Neural-network predictions:

Calculations on 1L-InSe/Ru(10-11) with ML-r2SCAN+rVV10 with HSE06 band edges (remark: this method failed a lab check) yield an electron barrier of 0.98 eV.

Calculations on monolayer BiOCl on Ir(110) with ML-r2SCAN+rVV10 with HSE06 band edges (remark: this method failed a lab check) yield an electron barrier of -0.23 eV.

Calculations on 1L-Sb2Te3/HfN(100) with ML-r2SCAN+rVV10 with HSE06 band edges (remark: this method failed a lab check) yield an electron barrier of -0.41 eV.

Calculations on monolayer SnS2 on Sb(0001) with ML-r2SCAN+rVV10 with HSE06 band edges (remark: this method failed a lab check) yield an electron barrier of 0.21 eV.

With ML-r2SCAN+rVV10 with HSE06 band edges, we obtain for monolayer BiOBr on 1T-TaS2 (remark: this method failed a lab check) an electron barrier of 0.42 eV.

Calculations on monolayer ZrNCl on TaN(110) with ML-r2SCAN+rVV10 with HSE06 band edges (remark: this method failed a lab check) yield an electron barrier of -0.21 eV.

Calculations on 1L-ZrSe2/W(111) with ML-r2SCAN+rVV10 with HSE06 band edges (remark: this method failed a lab check) yield an electron barrier of 0.34 eV.

Calculations on 1L-PdS2/Rh(111) with ML-r2SCAN+rVV10 with HSE06 band edges (remark: this method failed a lab check) yield an electron barrier of 0.80 eV.

Calculations on 1L-WSi2N4/RuO2(110) with ML-r2SCAN+rVV10 with HSE06 band edges (remark: this method failed a lab check) yield an electron barrier of 2.06 eV.

Calculations on 1L-phosphorene/IrTe2 with ML-r2SCAN+rVV10 with HSE06 band edges (remark: this method failed a lab check) yield an electron barrier of 1.07 eV.

Calculations on 1L-ZrNCl/V(110) with ML-r2SCAN+rVV10 with HSE06 band edges (remark: this method failed a lab check) yield an electron barrier of -0.18 eV.

With ML-r2SCAN+rVV10 with HSE06 band edges, we obtain for 1L-WSe2/VTe2 (remark: this method failed a lab check) an electron barrier of 1.30 eV.

Calculations on 1L-SnS2/TaC(100) with ML-r2SCAN+rVV10 with HSE06 band edges (remark: this method failed a lab check) yield an electron barrier of 0.14 eV.

Calculations on monolayer BiOBr on Cu(100) with ML-r2SCAN+rVV10 with HSE06 band edges (remark: this method failed a lab check) yield an electron barrier of -0.51 eV.

With ML-r2SCAN+rVV10 with HSE06 band edges, we obtain for monolayer MoTe2 on Fe(100) (remark: this method failed a lab check) an electron barrier of 0.48 eV.

With ML-r2SCAN+rVV10 with HSE06 band edges, we obtain for 1L-phosphorene/NbSe2 (remark: this method failed a lab check) an electron barrier of 1.33 eV.

Calculations on 1L-h-BN/Ti(10-11) with ML-r2SCAN+rVV10 with HSE06 band edges (remark: this method failed a lab check) yield an electron barrier of 1.94 eV.

With ML-r2SCAN+rVV10 with HSE06 band edges, we obtain for monolayer MoSSe (S side down) on Rh(110) (remark: this method failed a lab check) an electron barrier of 0.71 eV.

With ML-r2SCAN+rVV10 with HSE06 band edges, we obtain for monolayer h-BN on AuAl2(111) (remark: this method failed a lab check) an electron barrier of 2.41 eV.

Calculations on 1L-MoSSe (S side down)/IrTe2 with ML-r2SCAN+rVV10 with HSE06 band edges (remark: this method failed a lab check) yield an electron barrier of 0.57 eV.

Calculations on 1L-BiOCl/graphite with ML-r2SCAN+rVV10 with HSE06 band edges (remark: this method failed a lab check) yield an electron barrier of -0.01 eV.

With ML-r2SCAN+rVV10 with HSE06 band edges, we obtain for monolayer BiOCl on PtTe (remark: this method failed a lab check) an electron barrier of 0.15 eV.

Calculations on 1L-TiS3/Au(100) with ML-r2SCAN+rVV10 with HSE06 band edges (remark: this method failed a lab check) yield an electron barrier of 0.25 eV.

With ML-r2SCAN+rVV10 with HSE06 band edges, we obtain for 1L-α-In2Se3 (octahedral In down)/RhTe2 (remark: this method failed a lab check) an electron barrier of -0.15 eV.

Calculations on 1L-α-In2Se3 (octahedral In down)/Ru(10-10) with ML-r2SCAN+rVV10 with HSE06 band edges (remark: this method failed a lab check) yield an electron barrier of -0.04 eV.

Calculations on 1L-GeS/Pb(110) with ML-r2SCAN+rVV10 with HSE06 band edges (remark: this method failed a lab check) yield an electron barrier of 0.84 eV.

Calculations on monolayer SnO on TiS2 with ML-r2SCAN+rVV10 with HSE06 band edges (remark: this method failed a lab check) yield an electron barrier of 3.22 eV.

Calculations on 1L-SnSe/Sb(0001) with ML-r2SCAN+rVV10 with HSE06 band edges (remark: this method failed a lab check) yield an electron barrier of 0.89 eV.

With ML-r2SCAN+rVV10 with HSE06 band edges, we obtain for 1L-MoSSe (Se side down)/PdTe2 (remark: this method failed a lab check) an electron barrier of 1.09 eV.

With ML-r2SCAN+rVV10 with HSE06 band edges, we obtain for monolayer Sb2Te3 on Ag(100) (remark: this method failed a lab check) an electron barrier of -0.30 eV.

Calculations on monolayer MoSe2 on Tl(10-10) with ML-r2SCAN+rVV10 with HSE06 band edges (remark: this method failed a lab check) yield an electron barrier of 0.39 eV.

With ML-r2SCAN+rVV10 with HSE06 band edges, we obtain for 1L-WSSe (S side down)/Rh(100) (remark: this method failed a lab check) an electron barrier of 0.80 eV.